Estimates from a network trained on simulations for known or invented materials:

With ML-HSE06, we obtain for Ba4TiS6 [R-3c] an optical permittivity ε_opt of 5.70.